Calculated results with some random noise added

Crystal & System & Theory & Neutral complex dissociation energy [eV] \\
\hline
monoclinic HfO2 & single Nb atom replacing Hf adjacent to a single Y atom replacing Hf & approximate HSE06 & 3.85 \\